Surrogate-model predictions

formula; case; method; result
3C-SiC; vacancy-mediated Bi_C (V_C partner) in charge state +1; ML-predicted r2SCAN; migration enthalpy 6.24 eV
monoclinic ZrO2; vanadium interstitial migration, q=+5; surrogate DFT (r2SCAN); migration barrier 1.96 eV
fluorite CaF2; interstitial Al with charge -1; estimated r2SCAN; long-range migration barrier 0.9 eV
zinc-blende ZnSe; interstitial Ta atom, q = +1; ML-predicted HSE06; activation energy for migration 1.2 eV